Surrogate-model predictions for real and hypothetical materials (not calculations)

amorphous Si0.8Sr0.2OxNy (N/(N+O) = 0.38) / an ML model of a learned potential / density: 3.06 g/cm³
amorphous Si49Y47Ti4 oxide / an ML model of a learned potential / density: 3.77 g/cm³
amorphous S10Sb23Se59Si8 / an ML model of a learned potential / density: 4.42 g/cm³
amorphous Si82Sr18 oxide / an ML model of a learned potential / density: 2.64 g/cm³
amorphous Ga10S9Sb26Te55 / an ML model of a learned potential / density: 5.63 g/cm³
amorphous Ge23S42Si35 / an ML model of a learned potential / density: 2.62 g/cm³
amorphous Al83Y17 oxide / an ML model of a learned potential / density: 3.40 g/cm³
amorphous Ge0.58Mg0.33Ti0.09OxNy (N/(N+O) = 0.22) / an ML model of a learned potential / density: 3.69 g/cm³
amorphous Si0.53Y0.27Ta0.14Mg0.06OxNy (N/(N+O) = 0.25) / an ML model of a learned potential / density: 4.31 g/cm³
amorphous Ga21Ge24Se55 / an ML model of a learned potential / density: 4.59 g/cm³
amorphous Al10S48Sb25Te17 / an ML model of a learned potential / density: 4.25 g/cm³
amorphous Ta73S27 oxynitride with 10% N / an ML model of a learned potential / density: 5.67 g/cm³